Predictions of a model fitted to DFT for known or invented materials:

ML-r2SCAN gives a-HfO2 with a CaZr metal gate (remark: a learned potential made the glass) a work of adhesion Wad for rigid separation of 3.03 J/m2.

ML-r2SCAN gives a-ZrO2 with a Cd metal gate (remark: a learned potential made the glass) a work of adhesion Wad for rigid separation of 0.42 J/m2.

ML-r2SCAN predicts that a-HfSiO4 with a Nb3Zr metal gate (remark: a learned potential made the glass) has a work of adhesion Wad for rigid separation of 2.31 J/m2.

ML-r2SCAN gives a-Al2O3 with a Sn3Pt metal gate, with 2 interfacial O atoms per nm² (remark: a learned potential made the glass) a work of adhesion Wad for rigid separation of 1.43 J/m2.

ML-r2SCAN predicts that a-HfO2 with a crystalline Mo3ZrC4 metal gate (remark: a learned potential made the glass) has a work of adhesion Wad for rigid separation of 1.62 J/m2.

ML-r2SCAN gives a-ZrO2 with a crystalline Mo3Ta metal gate, with 7 interfacial O atoms per nm² (remark: a learned potential made the glass) a work of adhesion Wad for rigid separation of 2.82 J/m2.

ML-r2SCAN predicts that a-ZrO2 with a WSi metal gate, with 4.5 interfacial O atoms per nm² (remark: a learned potential made the glass) has a work of adhesion Wad for rigid separation of 2.99 J/m2.

ML-r2SCAN predicts that a-HfO2 with an Al3Pt metal gate (remark: a learned potential made the glass) has a work of adhesion Wad for rigid separation of 2.19 J/m2.